Learned estimates of DFT results for known or invented materials (not calculations):

[ML-r2SCAN+rVV10 with HSE06 band edges] trigonal Mg3Sb2(10-11) covered by cubic Ir(110) (remark: this method failed a lab check): electron injection barrier = 0.08 eV
[ML-r2SCAN+rVV10 with HSE06 band edges] cubic ZnSe2(100) covered by orthorhombic TiSi(110), fit 2 (remark: this method failed a lab check): electron injection barrier = 1.26 eV
[ML-r2SCAN+rVV10 with HSE06 band edges] cubic Gd2O3(110) covered by trigonal TiTe2(0001) (remark: this method failed a lab check; 4f levels left out): electron injection barrier = 3.94 eV
[ML-r2SCAN+rVV10 with HSE06 band edges] monoclinic HfZrO4(001) [ferroelectric hafnia (100)] covered by tetragonal ZrS(001) (remark: this method failed a lab check): electron injection barrier = 1.08 eV